Estimates for ideal, clean interfaces

- trigonal InSiTe3(0001) on rhombohedral BaSiF6(11-20): ML-r2SCAN+rVV10 work per unit area to separate the interface into two free surfaces 0.21 J m⁻²
- hexagonal La(0001) on tetragonal CrO2(100): ML-r2SCAN+rVV10 work per unit area to separate the interface into two free surfaces 3.9 J m⁻²
- cubic CoGa(110) on orthorhombic CsCuO(100): ML-r2SCAN+rVV10 (remark: this method failed a lab check: work of separation) work per unit area to separate the interface into two free surfaces 0.8 J m⁻²
- rhombohedral GaF3(01-12) on tetragonal TeO2(100): ML-r2SCAN+rVV10 work per unit area to separate the interface into two free surfaces 0.41 J m⁻²
- cubic ZrRh3(110) on orthorhombic Sb2Se3(100): ML-r2SCAN+rVV10 (remark: this method failed a lab check: work of separation) work per unit area to separate the interface into two free surfaces 2.36 J m⁻²
- Fm-3m YSe(100) on P63/mmc RhTe(10-10): ML-r2SCAN+rVV10 work per unit area to separate the interface into two free surfaces 1.39 J m⁻²
- tetragonal CuBS2(101) on tetragonal BaAu2O4(101): ML-r2SCAN+rVV10 work per unit area to separate the interface into two free surfaces 0.78 J m⁻²
- P4/mmm TiAlN2(110) [rock salt (100)] on P63/mmc MnAs(10-10): ML-r2SCAN+rVV10 work per unit area to separate the interface into two free surfaces 0.89 J m⁻²
- Pm-3m TbMg(110) on I4/mcm W2B(001): ML-r2SCAN+rVV10 work per unit area to separate the interface into two free surfaces 3.49 J m⁻²
- tetragonal MnIr(110) on cubic PtIn2(111): ML-r2SCAN+rVV10 work per unit area to separate the interface into two free surfaces 2.74 J m⁻²
- hexagonal ThIr5(11-21) on hexagonal Nb3Se4(10-10): ML-r2SCAN+rVV10 work per unit area to separate the interface into two free surfaces 2.31 J m⁻²
- cubic HfN(100) on tetragonal KAlF4(001): ML-r2SCAN+rVV10 (remark: this method failed a lab check: work of separation) work per unit area to separate the interface into two free surfaces 0.23 J m⁻²
- NbC(110) (rock salt structure) with an Ag(111) overlayer: ML-r2SCAN+rVV10 (remark: this method has passed no lab check, and failed one on pairs that react) reversible work per unit area to separate the interface into two free surfaces 2.62 J m⁻²
- monoclinic Te2O5(10-1) on rhombohedral Ge4As2Te7(0001): ML-r2SCAN+rVV10 work per unit area to separate the interface into two free surfaces 0.31 J m⁻²
- cubic BeS(110) on cubic InP(110): ML-r2SCAN+rVV10 work per unit area to separate the interface into two free surfaces 0.28 J m⁻²
- Im-3m Fe(110) on F-43m NbRuSb(110): ML-r2SCAN+rVV10 (remark: this method failed a lab check: work of separation) work per unit area to separate the interface into two free surfaces 3.83 J m⁻²
- tetragonal In(001) on cubic NbIr3(110): ML-r2SCAN+rVV10 work per unit area to separate the interface into two free surfaces 3.74 J m⁻²
- P63/mmc Tc(0001) on P6/mmm ThNi2(10-11): ML-r2SCAN+rVV10 work per unit area to separate the interface into two free surfaces 3.72 J m⁻²
- hexagonal Ti3SiC2(10-12) on tetragonal CuMnAs(100): ML-r2SCAN+rVV10 work per unit area to separate the interface into two free surfaces 2.45 J m⁻²
- P4/mmm TiAl(001) on I4/mcm Ni2B(101): ML-r2SCAN+rVV10 work per unit area to separate the interface into two free surfaces 4.97 J m⁻²
- cubic NdSb(100) on cubic Rh2P(100): ML-r2SCAN+rVV10 work per unit area to separate the interface into two free surfaces 2.86 J m⁻²
- cubic NiSi2(111) on cubic TlBr(100): ML-r2SCAN+rVV10 (remark: this method failed a lab check: work of separation) work per unit area to separate the interface into two free surfaces 0.37 J m⁻²
- cubic MgAg(110) on rhombohedral B13C2(01-12): ML-r2SCAN+rVV10 work per unit area to separate the interface into two free surfaces 2.69 J m⁻²
- hexagonal Nb4AlC3(0001) on tetragonal Sn(110): ML-r2SCAN+rVV10 work per unit area to separate the interface into two free surfaces 3.07 J m⁻²